# Neural-network predictions for known or invented materials

[ML-r2SCAN with HSE06 band edges] LiBeGa3As4 [I222], Li on Be's site, in the growth that favours it most (remark: further charges may be stable): formation energy with Fermi level in mid gap = -0.08 eV
[an ML model of the study of a defect (r2SCAN+rVV10, against HSE06's band edges)] NaAg4Cl5 [I4/m], interstitial Co (remark: further charges may be stable): defect's formation energy in mid-gap, under the growth that favours it = 1.87 eV
[an ML model of the study of a defect (r2SCAN, against HSE06's band edges)] Sc3IrO6 [R-3], interstitial Ni (remark: further charges may be stable): defect's formation energy in mid-gap, under the growth that favours it = 3.67 eV
[ML-r2SCAN with HSE06 band edges] scandium(III) selenide [#70], Na interstitial (Naᵢ), in the growth that favours it most (remark: further charges may be stable): formation energy with Fermi level in mid gap = -0.40 eV
[an ML model of the study of a defect (r2SCAN+rVV10, against HSE06's band edges)] antiperovskite Sr₃GeO [#62], Li interstitial (Liᵢ) (remark: further charges may be stable): defect's formation energy in mid-gap, under the growth that favours it = 1.57 eV
[an ML model of the study of a defect (r2SCAN, against HSE06's band edges)] Hf₃SiO₈ [#71], O self-interstitial (Oᵢ) (remark: further charges may be stable): defect's formation energy in mid-gap, under the growth that favours it = 1.47 eV
[ML-r2SCAN with HSE06 band edges] CoGeTe [Pbca], Sn on Te's site, in the growth that favours it most (remark: further charges may be stable): formation energy with Fermi level in mid gap = 1.27 eV
[an ML model of the study of a defect (r2SCAN+rVV10, against HSE06's band edges)] indium(III) phosphide [#186], F interstitial (Fᵢ) (remark: further charges may be stable): defect's formation energy in mid-gap, under the growth that favours it = 0.94 eV
[ML-r2SCAN with HSE06 band edges] cadmium metavanadate [#12], Nb on the vanadium site (Nb_V), in the growth that favours it most (remark: further charges may be stable): formation energy with Fermi level in mid gap = 1.00 eV
[ML-r2SCAN with HSE06 band edges] praseodymium indate perovskite, H interstitial (Hᵢ), in the growth that favours it most (remark: further charges may be stable): formation energy with Fermi level in mid gap = 0.61 eV
[an ML model of the study of a defect (r2SCAN+rVV10, against HSE06's band edges)] ScInSe₂ [#166], Cr on the Sc site (CrSc) (remark: further charges may be stable): defect's formation energy in mid-gap, under the growth that favours it = -0.02 eV
[ML-r2SCAN with HSE06 band edges] calcium metasilicate [#2], Si vacancy (VSi), in the growth that favours it most (remark: further charges may be stable): formation energy with Fermi level in mid gap = 4.23 eV
[ML-r2SCAN with HSE06 band edges] Bi2Si2O7 [C2/m], Pb on Bi's site, in the growth that favours it most (remark: further charges may be stable): formation energy with Fermi level in mid gap = -0.15 eV
[ML-r2SCAN with HSE06 band edges] CuSbS₃ [#62], Mg on the Cu site (MgCu), in the growth that favours it most (remark: further charges may be stable): formation energy with Fermi level in mid gap = 0.61 eV
[an ML model of the study of a defect (r2SCAN+rVV10, against HSE06's band edges)] Ga6Al6SbAs11 [P1], interstitial H (remark: further charges may be stable): defect's formation energy in mid-gap, under the growth that favours it = 1.82 eV
[ML-r2SCAN with HSE06 band edges] yttrium oxyfluoride [#129], F vacancy (VF), in the growth that favours it most (remark: further charges may be stable): formation energy with Fermi level in mid gap = -0.92 eV
[ML-r2SCAN+rVV10 with HSE06 band edges] silver thioantimonite [#19], Sb self-interstitial (Sbᵢ), in the growth that favours it most (remark: further charges may be stable): formation energy with Fermi level in mid gap = 1.99 eV
[ML-r2SCAN+rVV10 with HSE06 band edges] MnPuSe₂ [#33], Ni on the Mn site (NiMn), in the growth that favours it most (remark: further charges may be stable): formation energy with Fermi level in mid gap = 0.71 eV
[an ML model of the study of a defect (r2SCAN+rVV10, against HSE06's band edges)] BiSb₃Te₆ [#166], I interstitial (Iᵢ) (remark: further charges may be stable): defect's formation energy in mid-gap, under the growth that favours it = 2.70 eV
[ML-r2SCAN with HSE06 band edges] indium niobate [#12], F interstitial (Fᵢ), in the growth that favours it most (remark: further charges may be stable): formation energy with Fermi level in mid gap = 1.13 eV
[ML-r2SCAN with HSE06 band edges] Ba₂MgGe₂O₇ [#113], La on the Ba site (LaBa), in the growth that favours it most (remark: further charges may be stable): formation energy with Fermi level in mid gap = -0.69 eV
[an ML model of the study of a defect (r2SCAN+rVV10, against HSE06's band edges)] ErRbSe3Zn [Cmcm], Fe atom occupying an Er lattice site (remark: further charges may be stable): defect's formation energy in mid-gap, under the growth that favours it = 0.69 eV
[ML-r2SCAN with HSE06 band edges] gallium(III) arsenide [#186], Si on the Ga site (SiGa), in the growth that favours it most (remark: further charges may be stable): formation energy with Fermi level in mid gap = 0.43 eV
[ML-r2SCAN with HSE06 band edges] Sr2O(CN2) [R-3m], Na on Sr's site, in the growth that favours it most (remark: further charges may be stable): formation energy with Fermi level in mid gap = 0.61 eV